Predictions of a model fitted to DFT for possibly hypothetical materials

Within ML-r²SCAN+U, cesium nickel fluoride (Cs2Ni3F8) (C2/m) is found to have an effective mass of electrons of 15.0 m_e.

Within ML-r²SCAN+rVV10, CsCdPBr6 (P312) is found to have an effective mass of electrons of 1.77 m_e.

Within ML-r²SCAN, strontium indium fluoride (SrIn2F8) (C2/m) is found to have an effective mass of electrons of 0.52 m_e.

Within ML-r²SCAN+U, AgMgRuF6 (P-31c) is found to have an effective mass of electrons of 34 m_e.

manganese chromium oxide (Mn3CrO8) (P2_1/c) was studied in ML-r²SCAN+U, where its effective mass of electrons equals 4.0 m_e.

Within ML-r²SCAN+rVV10, sodium silver vanadium selenide (Na2AgVSe4) (Pba2) is found to have an effective mass of electrons of 4.6 m_e.

Within ML-r²SCAN+rVV10, Cs2SiS3 (C2/m) is found to have an effective mass of electrons of 1.28 m_e.

rubidium scandium iodide (RbSc2I6) (P-1) was studied in ML-r²SCAN+rVV10, where its effective mass of electrons equals 3.8 m_e.

Si4Ge2Sb6O21 (C2/m) was studied in ML-r²SCAN, where its effective mass of electrons equals 1.30 m_e.

thallium aluminum fluoride (TlAlF6) (R-3) was studied in ML-r²SCAN, where its effective mass of electrons equals 0.72 m_e.

Within ML-r²SCAN+rVV10, without spin-orbit coupling, over all directions, platinum zirconium selenide (PtZr2Se6) (P-31m) is found to have an effective mass of electrons of 0.82 m_e.

calcium yttrium aluminum oxide (CaYAlO4) (Pnma) was studied in ML-r²SCAN+U, where its effective mass of electrons equals 0.51 m_e.

Within ML-r²SCAN+U, manganese iron tungsten oxide (Mn5Fe6WO18) (P-1) is found to have an effective mass of electrons of 3.1 m_e.

potassium sodium bismuth fluoride (K3NaBi2F10) (C2) was studied in ML-r²SCAN, where its effective mass of electrons equals 1.73 m_e.

Ra4Nb2O9 (Immm) was studied in ML-r²SCAN, where its effective mass of electrons equals 1.00 m_e.

Within ML-r²SCAN+rVV10, H23C26BrO4 (Cc) is found to have an effective mass of electrons of 10.6 m_e.

SnGe4Te4S (R3m) was studied in ML-r²SCAN, where its effective mass of electrons equals 0.236 m_e.

Within ML-r²SCAN, RbLiMo3O10 (Pnma) is found to have an effective mass of electrons of 3.1 m_e.

AlIn2SiGe2P9 (Pnma) was studied in ML-r²SCAN+rVV10, where its effective mass of electrons equals 0.48 m_e.

K2LaBiO4 (P2/m) was studied in ML-r²SCAN+rVV10, where its effective mass of electrons equals 0.60 m_e.

Within ML-r²SCAN+rVV10, K8Rb16Te3As6 (P-3) is found to have an effective mass of electrons of 0.227 m_e.

Rb2SnTe5 (I4/mcm) was studied in ML-r²SCAN+rVV10, where its effective mass of electrons equals 0.33 m_e.

Within ML-r²SCAN, francium iron cobalt hydride (Fr2FeCoH6) (P-3m1) is found to have an effective mass of electrons of 1.70 m_e.

Within ML-r²SCAN, barium lead hafnium oxide (Ba2PbHf2O7) (P4/nmm) is found to have an effective mass of electrons of 0.53 m_e.

Within ML-HSE06 with spin-orbit coupling where it matters, over all directions, aluminum niobium oxide (AlNb3O6) (R-3c) is found to have an effective mass of electrons of 2.21 m_e.

calcium indium gallium selenide (Ca2InGaSe5) (Cmc2_1) was studied in ML-r²SCAN+rVV10, where its effective mass of electrons equals 0.32 m_e.

Within ML-r²SCAN+U, BiTi2O5 (Pbam) is found to have an effective mass of electrons of 2.07 m_e.

potassium gold germanide (K3AuGe4) (Pmmn) was studied in ML-r²SCAN+rVV10, where its effective mass of electrons equals 0.43 m_e.

Within ML-r²SCAN+rVV10, without spin-orbit coupling, over all directions, C4H6O6 (P2_1) is found to have an effective mass of electrons of 5.3 m_e.

Within ML-r²SCAN+rVV10, HgBeSe2 (Cm) is found to have an effective mass of electrons of 0.143 m_e.

Within ML-r²SCAN, Na2PdWS2O11 (Cmce) is found to have an effective mass of electrons of 11.6 m_e.

Within ML-r²SCAN, Al12Zn3CdSn2O24 (C2/c) is found to have an effective mass of electrons of 0.99 m_e.